formula & space group & method & interband imaginary permittivity ε″ at 2 eV \\
\hline
intermetallic Hf$_3$PdAl$_4$ & P4/mmm & ML-DFT-r2SCAN & 17.9 \\
intermetallic V$_2$Ni$_{12}$MoW & F-43m & ML-DFT-r2SCAN & 43.8 \\
intermetallic YZn$_3$ & Fm-3m & ML-DFT-r2SCAN & 30.4 \\
intermetallic Ba$_2$FePt$_4$Ga$_3$ & P-4m2 & ML-DFT-r2SCAN & 15.1 \\
Zr2Sc4Sn6Pd9Rh3 & P31m & ML-DFT-r2SCAN & 19.2 \\
intermetallic MgNb$_2$Ni$_9$ & P4/mmm & ML-DFT-r2SCAN & 40.8 \\
intermetallic Cu$_3$Au$_4$In & I4/mmm & ML-DFT-r2SCAN & 4.47 \\
Y3Ag3Zn8 & I4/mcm & ML-DFT-r2SCAN & 15.2 \\